According to ML-r²SCAN with HSE06's shift, amorphous Si66B22Co12 oxynitride with 65% N (remark: a learned potential made the glass; this method failed a lab check) has a predicted Tauc band gap of 4.0 eV.
According to ML-r²SCAN with HSE06's shift, amorphous Hf80Mo20 oxide (remark: a learned potential made the glass; this method failed a lab check) has a predicted Tauc band gap of 3.9 eV.